Surrogate-model predictions

Compound, Theory, Remark, Result
Im-3m Li(111) on Pm-3m PrB6(111), surrogate r²SCAN+rVV10, -, work of separation (WoS) 1.55 J m⁻²
Sr(111) on PbWO4(101) (scheelite structure), surrogate r²SCAN+rVV10, this method failed a lab check: a work of adhesion's change between two substrates, interfacial cleavage energy 1 J m⁻²
P4/mmm MnGa(001)/I41/a BaWO4(001) stack, surrogate r²SCAN+rVV10, this method failed a lab check: work of separation, work of separation (WoS) 1.04 J m⁻²
I41/amd Sn(110)/P63/mmc InSe(0001) stack, surrogate r²SCAN+rVV10, this method failed a lab check: work of separation, work of separation (WoS) 0.28 J m⁻²
P63/mmc Ta4AlC3(0001)/Pm-3m K3AuO(100) stack, surrogate r²SCAN+rVV10, this method failed a lab check: work of separation, work of separation (WoS) 1.33 J m⁻²
Pd(001) on TaB(111) (CrB structure), surrogate r²SCAN+rVV10, "this method has passed no lab check, and failed one on pairs that react", interfacial cleavage energy 4.89 J m⁻²
P4/mmm CuAu(101)/P63/mmc SrAgP(10-12) stack, surrogate r²SCAN+rVV10, this method failed a lab check: work of separation, work of separation (WoS) 1.69 J m⁻²
P4/nmm PrOI(001)/Pnnm CaCl2(100) stack, surrogate r²SCAN+rVV10, -, work of separation (WoS) 0.17 J m⁻²